Surrogate-model predictions

SrTl(111) grown on calcium(111) by ML-predicted r2SCAN+rVV10 => work of interfacial separation 1.29 J m⁻²
P4/nmm SnO(001) on Pca21 PtGeSe(100) by ML-predicted r2SCAN+rVV10 => work of interfacial separation 0.56 J m⁻²